A fitted model's guesses for possibly hypothetical materials (not calculations):

With ML-r²SCAN, we obtain for GaTl<sub>2</sub>CsI<sub>4</sub> (space group P-42m) a r2SCAN band gap without spin-orbit coupling of 2.03 eV.
With ML-r²SCAN, we obtain for ordered K<sub>0.5</sub>Li<sub>0.5</sub>VO<sub>3</sub> (space group C2/c) a r2SCAN band gap without spin-orbit coupling of 3.46 eV.
Calculations on Cu3TaTeSe2S (space group Cm) with ML-r²SCAN yield a r2SCAN band gap without spin-orbit coupling of 1.56 eV.
With ML-r²SCAN, we obtain for Au<sub>2</sub>HgRb<sub>8</sub>I<sub>3</sub>Cl<sub>5</sub> (space group P-1) a r2SCAN band gap without spin-orbit coupling of 3.10 eV.
Calculations on Mg(BF4)2 (space group P-3m1) with ML-r²SCAN yield a r2SCAN band gap without spin-orbit coupling of 8.42 eV.
With ML-r²SCAN, we obtain for Cu2HgSiTe2S2 (space group C2) a r2SCAN band gap without spin-orbit coupling of 0.41 eV.
With ML-r²SCAN, we obtain for AlMgTe<sub>3</sub>H<sub>3</sub> (space group Pnma) a r2SCAN band gap without spin-orbit coupling of 2.59 eV.
With ML-r²SCAN, we obtain for Al<sub>2</sub>BaTe<sub>4</sub> (space group P4/nbm) a r2SCAN band gap without spin-orbit coupling of 1.92 eV.
With ML-r²SCAN, we obtain for Cu<sub>4</sub>K<sub>2</sub>S<sub>3</sub> (space group C2/m) a r2SCAN band gap without spin-orbit coupling of 0.20 eV.
Calculations on HgPu<sub>2</sub>Ba<sub>3</sub>Rb<sub>6</sub>Br<sub>18</sub> (space group P4bm) with ML-r²SCAN yield a r2SCAN band gap without spin-orbit coupling of 1.08 eV.
With ML-r²SCAN, we obtain for BiCoO<sub>3</sub> (bismuth cobaltate) (space group P4mm) a r2SCAN band gap without spin-orbit coupling of 1.22 eV.
Calculations on Ba4Bi2S (space group Cmce) with ML-r²SCAN yield a r2SCAN band gap without spin-orbit coupling of 0.90 eV.